Estimates for ideal, clean interfaces

Formula & Functional & Remark & Result \\
\hline
antiperovskite Ti$_3$AlN(100)/hexagonal Tb(10-10) stack & estimated r2SCAN+rVV10 & - & interface separation energy 2.5 J m-2 \\
cubic V$_3$Si(100)/cubic Cs$_2$PbCl$_6$(100) stack & estimated r2SCAN+rVV10 & this method failed a lab check: work of separation & interface separation energy 0.76 J m-2 \\
La(001)/Nb-terminated Nb$_2$AlC(0001) (211 MAX type) & estimated r2SCAN+rVV10 & this method has passed no lab check, and failed one on pairs that react & work of interfacial separation per unit area 2.89 J m-2 \\
rhombohedral Al$_2$O$_3$(01-12)/rhombohedral FeBO$_3$(10-11) stack & estimated r2SCAN+rVV10 & - & interface separation energy 1.51 J m-2 \\
P63/mmc NiAs(10-10) on P42/nmc HfO2(100) & estimated r2SCAN+rVV10 & this method failed a lab check: work of separation & interface separation energy 0.89 J m-2 \\
Cu(001) on Ni2Si(210) (Co2Si structure) & estimated r2SCAN+rVV10 & this method has passed no lab check, and failed one on pairs that react & work of interfacial separation per unit area 3.36 J m-2 \\
Ta(110)/Ti-terminated PbTiO$_3$(100) (tetragonal perovskite type) & estimated r2SCAN+rVV10 & this method failed a lab check: a work of adhesion's change between two substrates & work of interfacial separation per unit area 2.69 J m-2 \\
tetragonal BaHI(001)/trirutile ZnSb$_2$O$_6$(100) stack & estimated r2SCAN+rVV10 & - & interface separation energy 0.61 J m-2 \\
monoclinic TaTe$_2$(20-1)/cubic Ta$_3$Al$_2$C(110) stack & estimated r2SCAN+rVV10 & - & interface separation energy 1.43 J m-2 \\
α-Pt$_2$Si(101)/cubic ZnS(110) stack & estimated r2SCAN+rVV10 & this method failed a lab check: work of separation & interface separation energy 1.05 J m-2 \\
trigonal Te(10-10)/cubic BaS(100) stack & estimated r2SCAN+rVV10 & - & interface separation energy 0.39 J m-2 \\
Pm-3m ScPt(110) on P63/mmc Pr(0001) & estimated r2SCAN+rVV10 & - & interface separation energy 2.24 J m-2 \\